Surrogate-model predictions (not simulated directly)

amorphous In47Sn27Zn26 oxide / ML-r²SCAN+rVV10 (remark: a learned potential made the glass) / energy of formation ΔEf -1.73 eV/atom
amorphous ZnO–La2O3–In2O3 (71.8 mol% ZnO, 16 mol% La2O3, 12.2 mol% In2O3) / ML-r²SCAN+rVV10 (remark: a learned potential made the glass) / energy of formation ΔEf -2.17 eV/atom